Learned estimates of DFT results for materials that may not exist (not first-principles results)

With ML-r2SCAN, we obtain for LiFeB2IrW (space group R3m) a R at λ = 650 nm of 53.6 %. Calculations on CsPrZnTe3 (space group Cmcm) with ML-r²SCAN+rVV10 shifted to the HSE06 gap yield a real part of the refractive index for E ∥ c at 589 nm of 2.92. Calculations on Sr9Gd3In3Te2Se22 (space group P-4) (at 300 K) with ML-r²SCAN+rVV10 yield a 4ph percentage of the scattering rate of heat-carrying modes of 8.5. Calculations on Ca4V3Te3PI6 (space group I222) with ML-r2SCAN yield a Young's modulus (Y) of 35.2 GPa. With ML-r2SCAN, we obtain for Er5Fe3O12 (space group I2_12_12_1) a polaron-renormalized electron effective mass of 7.3 m₀. With ML-r2SCAN, we obtain for Gd2ZnRhO6 (space group P2_1/c) a max. atomic-sphere spin moment m_s of 6.95 μB. Calculations on Y6CSe3S2 (space group C2/m) with ML-r2SCAN yield an unscreened Drude plasma energy of 3.54 eV. Calculations on post-perovskite calcium metastannate (at 300 kelvin) with ML-r2SCAN yield an upper cut-off frequency enclosing 50% of the integrated spectral thermal conductivity κ(ω) of 98 1/cm.